Calculated results with some random noise added

At the approximate HSE06 level, a vacant Si site in SiGe, ordered as zinc blende (the real alloy is random) shows a (0/-1) level measured from the valence band maximum of 0.57 eV.
At the approximate HSE06 level, a C atom occupying a N site next to the N vacancy in cubic BN (remark: C_N–v_N can rearrange into a lower defect) shows a -1/-2 ionization level above the VBM of 4.99 eV.
According to approximate HSE06, the Ge_Ga-O_i pair in β-Ga2O3 has an energy of the +1/-1 transition above the valence band top of 2.72 eV.
According to approximate HSE06, a single Cl atom replacing Te immediately neighbouring a vacancy left by a missing Te atom in zinc-blende CdTe (remark: the host may rearrange around Cl_Te–v_Te(+1)) has a location of ε(+3/+1) above the valence band edge of 0.95 eV.
At the approximate HSE06 level, Ta on W's site next to a vacancy of W in 2H-WSe2 (remark: Ta_W–v_W(-3) may not be converged) shows a transition level above valence band (-2/-3) of 1 eV.
According to approximate HSE06, a complex of N on the C sublattice and F occupying one C site at nearest-neighbour separation in 4H-SiC (remark: F_C–N_C(+4) may not be converged) has a (+4/+2) level measured from the valence band maximum of 0.47 eV.
At the approximate HSE06 level, In on Hf's site in o-HfO2 (Pca21) shows a 0/-1 ionization level above the VBM of 0.66 eV.
At the approximate HSE06 level, the C_Al-C_Al complex in α-Al2O3 (remark: C_Al–C_Al(-4) may not be converged) shows an energy of the -2/-4 transition above the valence band top of 6.35 eV.
At the approximate HSE06 level, a single Sr atom replacing La in the first coordination shell of Mg on the Al sublattice in rhombohedral LaAlO3 (remark: the host may rearrange around Mg_Al–Sr_La(+1)) shows a +1/0 level, VBM-referenced of -0.34 eV.
According to approximate HSE06, magnesium substituting for silicon next to magnesium at a silicon site in alpha-quartz SiO2 (P3221) (remark: Mg_Si–Mg_Si can rearrange into a lower defect) has a transition level for 0/-1 relative to the VBM of 2.6 eV.
According to approximate HSE06, a V_O vacancy in HfZrO4 (Pc) (an ordered alloy) has a (+2/+1) level measured from the valence band maximum of 3.72 eV.
According to approximate HSE06, the As_Ga substitutional defect next to Te occupying one As site in zinc-blende GaAs (remark: at or just beyond a band edge in HSE06) has a position of the +2/+1 level above the VBM of -0.05 eV.
At the approximate HSE06 level, the Al_Zr-Sc_Zr pair in monoclinic ZrO2 (remark: the host may rearrange around Al_Zr–Sc_Zr(0)) shows a position of the 0/-2 level above the VBM of 1.61 eV.
At the approximate HSE06 level, N on O's site next to Y on Ti's site in anatase TiO2 (remark: N_O–Y_Ti(+6) may not be converged; N_O–Y_Ti(+4) has rearranged away from the named sites; N_O–Y_Ti(+4) may not be converged; the host may rearrange around N_O–Y_Ti(+4); the host may rearrange around N_O–Y_Ti(+6)) shows a ε(+6/+4) above the valence band maximum of 0.85 eV.
According to approximate HSE06, the Ge_In substitutional defect in the first coordination shell of one N atom in place of a host O atom in bixbyite In2O3 (remark: the host may rearrange around Ge_In–N_O(+5); Ge_In–N_O(+5) may not be converged) has a +5/+3 level, VBM-referenced of 0.46 eV.
At the approximate HSE06 level, La on the Sr sublattice with a single Al atom replacing Ti as its nearest neighbour in antiferrodistortive SrTiO3 (remark: sensitive to the host's soft mode; the perfect host can distort, which the reference lacks) shows a +2/0 level relative to the VBM of 0.39 eV.